{"compound": "Y2Al2O7", "space_group": "Pnma", "system": "temperature: 300", "method": "ML-r2SCAN", "lattice contribution to the thermal conductivity at 300 K (directional average, single isotope per element, r2SCAN + BTE) [W/m-K]": 7.2}